Estimated by a model fitted to DFT

Q: What does estimated r²SCAN+rVV10 give for the orthorhombic FeB(110)/tetragonal BaNb4O6(001) interface?
A: The W_sep is 1.48 J m⁻².